Crystal; Space group; Method; L*
ZrWGa; Imma, orthorhombic; ML-r2SCAN; 78.3
TiBeAl₄Zn₂; P4mm, tetragonal; ML-r2SCAN; 83.0
Sr₂Pt₃AuSb₄; P4̄m2, tetragonal; ML-r2SCAN; 72.1
TaPtBe; Pnma; ML-r2SCAN; 78.7
Ca₄Al₇Zn; P4₂/nmc, tetragonal; ML-r2SCAN; 82.8
La3ScGaGe2Ir9; P-42m; ML-r2SCAN; 78.2
BaIrAl₆; P4/mmm, tetragonal; ML-r2SCAN; 74.9
BaCoSbAs; P4/nmm; ML-r2SCAN+rVV10; 70.3
Y₄AuV₃; P4/mmm, tetragonal; ML-r2SCAN; 74.5
La₄InRhI₄; Cmmm, orthorhombic; ML-r2SCAN+rVV10; 59.5
Hf₃AuN₂; P6₃/mmc, hexagonal; ML-r2SCAN; 82.1
BaYRu₂B₂; P4mm, tetragonal; ML-r2SCAN; 65.8
Ca4YIn5; P4/mmm; ML-r2SCAN; 81.6
Mg₆Ag₂Al; Immm, orthorhombic; ML-r2SCAN; 93.7
Nb₆Fe₁₀Ge₇; P2₁/m, monoclinic; ML-r2SCAN; 78.1
La₃Al₆GaNi₃Ge₂; Imm2, orthorhombic; ML-r2SCAN; 77.4